Predictions of a model fitted to DFT for known or invented materials (not first-principles results).

At the ML-r2SCAN level, W in Pd at 850 K shows a free energy of segregation to grain boundaries of -0.1 eV.
At the ML-r2SCAN level, the Nb impurity in Al at T = 650 K shows a free energy of segregation to grain boundaries of -0.4 eV.
At the ML-r2SCAN level, the K impurity in Pd at T = 600 K shows a free energy of segregation to grain boundaries of -1.0 eV.
At the ML-r2SCAN level, B in Ti at 450 K shows a free energy of segregation to grain boundaries of -0.4 eV.
According to ML-r2SCAN, the H impurity in Ta at T = 750 K has a free energy of segregation to grain boundaries of -0.6 eV.
At the ML-r2SCAN level, N in Al at 900 K shows a free energy of segregation to grain boundaries of -0.3 eV.
At the ML-r2SCAN level, the Mg impurity in Cu at T = 700 K shows a free energy of segregation to grain boundaries of -0.5 eV.
At the ML-r2SCAN level, the Cd impurity in Rh at T = 750 K shows a free energy of segregation to grain boundaries of -0.6 eV.
According to ML-r2SCAN, the Li impurity in Co at T = 600 K has a free energy of segregation to grain boundaries of -0.2 eV.
At the ML-r2SCAN level, the Tl impurity in Pd at T = 900 K shows a free energy of segregation to grain boundaries of -0.2 eV.
According to ML-r2SCAN, F in Ir at 500 K has a free energy of segregation to grain boundaries of -1.6 eV.
At the ML-r2SCAN level, Sn in Ta at 450 K shows a free energy of segregation to grain boundaries of -0.5 eV.
At the ML-r2SCAN level, the Cd impurity in Co at T = 400 K shows a free energy of segregation to grain boundaries of -0.7 eV.
According to ML-r2SCAN, the Pd impurity in Au at T = 600 K has a free energy of segregation to grain boundaries of -0.1 eV.
According to ML-r2SCAN, the H impurity in Ag at T = 750 K has a free energy of segregation to grain boundaries of 0.0 eV.
At the ML-r2SCAN level, the B impurity in W at T = 450 K shows a free energy of segregation to grain boundaries of -3.4 eV.
According to ML-r2SCAN, Ir in Ni at 550 K has a free energy of segregation to grain boundaries of -0.2 eV.
According to ML-r2SCAN, the Pd impurity in W at T = 600 K has a free energy of segregation to grain boundaries of -1.5 eV.
According to ML-r2SCAN, the Ga impurity in Cu at T = 700 K has a free energy of segregation to grain boundaries of -0.2 eV.
According to ML-r2SCAN, Se in Ir at 650 K has a free energy of segregation to grain boundaries of -1.4 eV.
At the ML-r2SCAN level, the Fe impurity in Pt at T = 550 K shows a free energy of segregation to grain boundaries of 0.1 eV.
At the ML-r2SCAN level, the Co impurity in Ti at T = 600 K shows a free energy of segregation to grain boundaries of -0.7 eV.
At the ML-r2SCAN level, the Cr impurity in Cu at T = 400 K shows a free energy of segregation to grain boundaries of -0.3 eV.
According to ML-r2SCAN, the Tl impurity in Ru at T = 600 K has a free energy of segregation to grain boundaries of -1.0 eV.